Estimates for ideal, clean interfaces

Compound, Functional, Remark, Result
Ba3Nb2O8(01-12) on ZnSb(001), ML-estimated r²SCAN+rVV10, -, work of separation (WoS) 0.61 J/m2
Ni(111) on a wolframite-type InTaO4(−111) substrate, ML-estimated r²SCAN+rVV10, this method failed a lab check: a work of adhesion's change between two substrates, interfacial cleavage energy 1.53 J/m2
Rh(111) on BiPO4(0001), ML-estimated r²SCAN+rVV10, this method failed a lab check: work of separation, work of separation (WoS) 1.08 J/m2
NiSb(10-11) on TiN(100), ML-estimated r²SCAN+rVV10, -, work of separation (WoS) 1.96 J/m2
Y2C(10-14) on HfN(100), ML-estimated r²SCAN+rVV10, -, work of separation (WoS) 1.98 J/m2
Pnnm CrB4(001) on Pm-3m CsAu(110), ML-estimated r²SCAN+rVV10, this method failed a lab check: work of separation, work of separation (WoS) 1.24 J/m2
LaPd3(110) on CrB(010), ML-estimated r²SCAN+rVV10, -, work of separation (WoS) 3.58 J/m2
WP2(010) on NbSi2(10-11), ML-estimated r²SCAN+rVV10, -, work of separation (WoS) 2.16 J/m2